Estimated by a model fitted to DFT

crystal; functional; work of separation W_sep [J/m²]
Ti2AlN(0001) (P63/mmc) with a Nb3Te(110) (Pm-3n) overlayer; ML-predicted r2SCAN+rVV10; 4.15